ML estimates for real and hypothetical materials:

ML-HSE predicts that a (11-1)-oriented PdSiSeS2 surface (space group C2/m, No. 12) (from the bulk band edges) has an ionisation energy of 6.43 eV.

ML-r2SCAN+rVV10 gives a (010)-oriented Sr6Zn3In14Ga2P22 surface (space group P-1, No. 2) (from the bulk band edges) an ionisation energy of 4.57 eV.

ML-HSE gives a (0001)-oriented surface of Sc2O2S (scandium oxysulfide) (space group P6_3/mmc, No. 194) (from the bulk band edges) an ionisation energy of 5.95 eV.

ML-HSE predicts that the (101) surface of FeVO4 (space group Pnma) (from the bulk band edges) has an ionisation energy of 9.02 eV.

ML-r²SCAN gives a (100)-oriented surface of cadmium beryllium oxide (CdBeO2) (space group P2_1/c, No. 14) (from the bulk band edges) an ionisation energy of 5.98 eV.

ML-HSE gives a (012)-oriented surface of zirconium scandium gallium oxide (ZrScGa2O6) (space group Pm, No. 6) (from the bulk band edges) an ionisation energy of 6.04 eV.

ML-r²SCAN predicts that a (010)-oriented surface of As2O5 (arsenic(V) oxide) (space group Fdd2, No. 43) (from the bulk band edges) has an ionisation energy of 10.32 eV.

ML-r2SCAN+rVV10 gives a (100)-oriented surface of potassium yttrium zirconium selenide (K2Y2ZrSe6) (space group C2/m, No. 12) (from the bulk band edges) an ionisation energy of 3.93 eV.

ML-HSE gives a (11-20)-oriented TaGa3Cu2Se5O3 surface (space group R3m, No. 160) (from the bulk band edges) an ionisation energy of 5.56 eV.

ML-HSE gives the (100) surface of Si2(HfN2)N2 (space group Aea2) (from the bulk band edges) an ionisation energy of 6.51 eV.

ML-HSE predicts that the (212) surface of SrCd2Pt3W2O14 (space group P-1) (from the bulk band edges) has an ionisation energy of 6.19 eV.

ML-r²SCAN predicts that a (11-22)-oriented Cs2ScBiTe2O10 surface (space group P3m1, No. 156) (from the bulk band edges) has an ionisation energy of 5.68 eV.